Surrogate-model predictions

formula	method	remark	work of separation [J/m²]
P21/m NbSe3(001) on Fd-3m Si(111)	ML-estimated r2SCAN+rVV10	this method failed a lab check: work of separation	1.76
Fm-3m TaC(100) on P63/mmc Tl(0001)	ML-estimated r2SCAN+rVV10	-	1.06
P42/mnm MoO2(101) on Pnma LaGaO3(110)	ML-estimated r2SCAN+rVV10	this method failed a lab check: work of separation	2.04
Fm-3m Ir(100) on Aem2 Bi2TeO5(100)	ML-estimated r2SCAN+rVV10	this method failed a lab check: work of separation	1.36
P63/mmc ScTe(10-10) on P-3m1 MgI2(0001)	ML-estimated r2SCAN+rVV10	this method failed a lab check: work of separation	0.17
tetragonal TiGa3(001) covered by orthorhombic Ru4Si3(001)	ML-estimated r2SCAN+rVV10	-	3.77
orthorhombic Ru5Si3(010) covered by rhombohedral Pt3Te4(0001)	ML-estimated r2SCAN+rVV10	-	1.54
Pm-3m SrTl(100) on Fm-3m Cu(111)	ML-estimated r2SCAN+rVV10	-	1.97
Pm-3m Fe4N(100) on Fm-3m BaO(100)	ML-estimated r2SCAN+rVV10	this method failed a lab check: work of separation	1.71
trigonal Co2AlSi2(0001) covered by cubic NiSi2(111)	ML-estimated r2SCAN+rVV10	-	3.52
P63/mmc Hf2S(0001) on R-3c AlF3(11-20)	ML-estimated r2SCAN+rVV10	this method failed a lab check: work of separation	1.33
R-3m NaTmS2(10-14) on Fm-3m CdF2(110)	ML-estimated r2SCAN+rVV10	-	1.28
hexagonal LiPd(10-10) covered by hexagonal Ru(0001)	ML-estimated r2SCAN+rVV10	-	3.68
P-421c Pd4Se(001) on R-3c InF3(10-14)	ML-estimated r2SCAN+rVV10	this method failed a lab check: work of separation	1.11
Fd-3m ZrW2(110) on Fd-3m LaNi2(100)	ML-estimated r2SCAN+rVV10	-	3.99
cubic LaSe(100) covered by cubic Fe4N(100)	ML-estimated r2SCAN+rVV10	-	1.9
interface between CuZn(110) and Sn-terminated CaSnO3(010) (orthorhombic perovskite type)	ML-estimated r2SCAN+rVV10	this method failed a lab check: a work of adhesion's change between two substrates	1.52
cubic PtIn2(110) covered by hexagonal Zr(10-11)	ML-estimated r2SCAN+rVV10	-	3
interface between CuAu(101) and La2O3(0001) (A-type sesquioxide type)	ML-estimated r2SCAN+rVV10	this method failed a lab check: a work of adhesion's change between two substrates	0.82
cubic CuS2(110) covered by hexagonal Zr3Al3C5(0001)	ML-estimated r2SCAN+rVV10	-	2.29
Fm-3m La(111) on P63/mcm Ti5Si3(0001)	ML-estimated r2SCAN+rVV10	-	2.62
cubic BaO(100) covered by hexagonal Ru(10-10)	ML-estimated r2SCAN+rVV10	this method failed a lab check: work of separation	1.37
Fm-3m Pd(110) on Pm-3m CsAu(110)	ML-estimated r2SCAN+rVV10	this method failed a lab check: work of separation	1.56
I-43d Y2C3(110) on R32 Ni3S2(01-12)	ML-estimated r2SCAN+rVV10	-	2.69
orthorhombic Ge2ON2(010) covered by cubic Rh(111)	ML-estimated r2SCAN+rVV10	this method failed a lab check: work of separation	2.47
P21/m ZrTe3(001) on Pnma Sr3SiO(100)	ML-estimated r2SCAN+rVV10	this method failed a lab check: work of separation	1.15
cubic ScF3(110) covered by cubic NbIr3(110)	ML-estimated r2SCAN+rVV10	this method failed a lab check: work of separation	1.37
monoclinic NbTe2(20-1) covered by cubic SrTl(111)	ML-estimated r2SCAN+rVV10	-	1.2
tetragonal NbAs(103) covered by cubic Nb3Ge(100)	ML-estimated r2SCAN+rVV10	-	2.91
trigonal Ni2In3(0001) covered by orthorhombic TiSi(001)	ML-estimated r2SCAN+rVV10	-	2.02
hexagonal Re(0001) covered by hexagonal Pd2Si(10-10)	ML-estimated r2SCAN+rVV10	-	3.91
P-6m2 WC(11-20) on Pmmn Cu3Al(001)	ML-estimated r2SCAN+rVV10	-	3.43